Please note that all values here are machine-learned estimates of the indicated method's results, not actual calculations or measurements. Some random noise has been added.

In the case of the B4V complex in Ge, the vacancy-dopant cluster binding energy (amount by which the neutral cluster lies below all its isolated neutral parts) from ML-HSE06 is 0.0 eV.
For an extra Nb atom between lattice sites immediately neighbouring a single B interstitial in SiGe, ordered as zinc blende (the real alloy is random), the ML-HSE06 complex binding energy (sum of the two neutral formation energies minus that of the neutral pair) is 1.45 eV.
The ML-HSE06 functional places the binding energy (separated minus paired, all defects neutral) for Sr substituting for Ge immediately neighbouring Cr substituting for Ge in Ge at 1.45 eV.
Estimated defect-pair binding energy for a complex of the Te-on-Ge substitution and a single Li interstitial at nearest-neighbour separation in germanium (remark: all defects neutral) (ML-HSE06): 0.31 eV.
The ML-HSE06 data give the neutral-pair binding energy (positive when the pair is more stable than its separate neutral parts) for the nearest-neighbour configuration of substitutional Ru and an extra Au atom between lattice sites in germanium as about 1.3 eV.
Note on an interstitial W atom bound to a vacant site bordered by two C in substitutional positions in Ge (remark: all defects neutral): interstitial-to-cluster binding energy with ML-HSE06 is about 5.28 eV.
We consider the vacancy-centred Be2SV cluster in silicon, for which the ML-HSE06 total neutral-cluster binding energy is 5.58 eV.
The ML-HSE06 prediction for the defect-pair binding energy (all species neutral, positive for attraction) of an extra O atom between lattice sites and Cl at an interstitial site side by side in germanium is 0.28 eV.
At the ML-HSE06 level, the overall cluster binding energy (all species neutral, positive when more stable than the fully separated parts) for the vacancy-dopant cluster InTe2V in silicon is 7.6 eV.
Question: For one Ag atom in an interstitial position with the W interstitial as its nearest neighbour in Ge (Fd-3m), what is the neutral-state binding energy in ML-HSE06? Answer: about 0.6 eV.
The value we adopt for the ML-HSE06 defect binding energy (pair and separate parts all uncharged, positive means bound) of Ge (Fd-3m) containing one C atom in an interstitial position and the Bi-on-Ge substitution as nearest neighbours is about 0.6 eV.
Question: For the 1NN complex of Cu occupying one Si site with a single vanadium atom replacing Si in SiGe, ordered as zinc blende (the real alloy is random), what is the pairing energy (isolated neutral defects minus neutral pair, positive if bound) in ML-HSE06? Answer: about 1.0 eV.
For the total complex binding energy (summed formation energies of the neutral constituents minus that of the neutral cluster) for a single Si3V defect in germanium, the ML-HSE06 value is 0.16 eV.
